* amorphous Sr63Si29Ta8 oxynitride with 15% N: ML-r²SCAN (remark: a learned potential made the glass) form. energy -2.9 eV per atom
* P-6m2 TaN(10-10) on R3m BaTiO3(11-20): ML-r2SCAN+rVV10 with HSE06 band edges (remark: this method failed a lab check) barrier height Φ_Bn 0.3 eV
* Zr0.8Hf0.2O1.45N0.36 in contact with 4H-SiC: ML-r2SCAN with hybrid band edges (remark: a learned potential made the glass; this method failed a lab check) conduction band offset E_c(insulator) − E_c(semiconductor) -0.1 eV
* junction between Ga0.5In0.5As and Ga0.125Al0.875Sb, strained to In0.25Ga0.75Sb (001): ML-HSE06 + spin-orbit coupling (remark: this method failed a lab check) conduction band offset E_c(second layer) − E_c(first layer) 1.4 eV
* NaLi7Cr2Sn2O12 in Fdd2: ML-r²SCAN valence-band hole effective mass 13 mₑ
* RbHTeOF4 in P2_1, (001) slab: ML-r2SCAN+rVV10 surface energy 0.2 J/m^2
* Os(0001) on La2SiO5(−101) (X1 oxyorthosilicate structure): ML-r2SCAN+rVV10 (remark: this method failed a lab check) interface separation energy 1.2 J/m^2
* GaSeBr in P3m1: ML-r2SCAN+D4 incompressibility 23 GPa
* Sr4CaCe21Te12S35 in Pnma: ML-r2SCAN+rVV10 shear modulus of elasticity 31 GPa
* monolayer MoSi2N4 on Sn(100): ML-r2SCAN+rVV10 with HSE06 band edges (remark: this method failed a lab check) barrier height Φ_Bn 0.4 eV
* La3LiIn2Se8 in I-42d: ML-r²SCAN incompressibility 46 GPa
* amorphous Si65Sc35 oxynitride with 40% N: ML-r²SCAN (remark: a learned potential made the glass) predicted band gap including tail states 3.1 eV
* Y3SiSe2 in P-3m1, (10-12) slab: ML-r2SCAN+rVV10 surface energy 0.8 J/m^2
* LaYCuSi2 in P4/nmm: ML-r²SCAN shear modulus of elasticity 54 GPa
* calcium metaborate (CaB2O4) in C2/c: ML-r²SCAN predicted bandgap 6.7 eV
* Hf0.3Si0.7O2 in contact with single-layer MoS2: ML-r2SCAN with hybrid band edges (remark: a learned potential made the glass; this method failed a lab check) conduction band offset E_c(insulator) − E_c(semiconductor) 2.8 eV
* a-P2O5-SiO2 (molar ratio 39.9:60.1): ML-r2SCAN with HSE06's shift (remark: a learned potential made the glass; this method failed a lab check) predicted Tauc gap energy E_T 7.6 eV
* SrMgCl4 in I4_1/a, (001) slab: ML-r²SCAN ionization energy 8.1 eV
* SrIrCl3F3 in P-31c, (10-12) slab: ML-r²SCAN surface energy 0.2 J/m^2
* junction between Ga0.8125Al0.1875N and In0.1875Al0.4375Ga0.375N, strained to ZnO (0001): ML-HSE06 + spin-orbit coupling (remark: this method failed a lab check) valence band offset E_v(first layer) − E_v(second layer) 0.0 eV
* junction between AlP0.5625As0.4375 and Si, strained to Ge (001): ML-HSE06 + spin-orbit coupling (remark: this method failed a lab check) valence band offset E_v(first layer) − E_v(second layer) -0.6 eV
* Ca4Ga2Si2O11 in C2, Ga antisite on the Ca site (GaCa): ML-r2SCAN with HSE06 band edges (remark: further charges may be stable) (0/+1) donor level above the valence band 3.9 eV
* Hf in P63/mmc, dilute Al solute: ML-r²SCAN E_sol relative to the pure solute element -0.6 eV
* RhSi(110) (P2_13) on SnSe(100) (Pnma): ML-r2SCAN+rVV10 with HSE06 band edges (remark: this method failed a lab check) barrier height Φ_Bn 0.4 eV